Estimates for ideal, clean interfaces

R3m NiS(11-20) on P63/mmc Ti3SiC2(0001) was studied in ML-r2SCAN+rVV10, where its ideal work of separation (W_sep) equals 4.12 J m⁻².